These calculated values have been blurred a little, so none is exact.

When zinc substituted for germanium or silicon at the interface of Ge grown on Si(111) (1.95×10¹⁴ atoms/cm²) is treated with approximate r²SCAN, the relative energy (Si site in the 3rd Si atomic layer vs. main interface site) is 0.75 eV.
Approximate r²SCAN energy for Si-site substitution in the second atomic layer of Si with respect to the main interfacial site for substitutional Tl on the Si site at the GaP/Si(001) interface (1.69×10¹⁴ atoms/cm²): about 0.48 eV.
Density functional theory with approximate HSE puts the total energy with the impurity replacing Ge in the interior of Ge minus that with it at the main interface site for substitutional Si on the Ge site at the GaAs/Ge(110) interface (1.46×10¹⁴ atoms/cm²) at -0.03 eV.
Next is Bi in place of N at the interface of In0.25Ga0.75N on GaN(0001) (2.85×10¹⁴ per cm²), where approximate HSE puts the energy change on moving the impurity from the main interface site to the N site in the bulk of GaN at 0.65 eV.
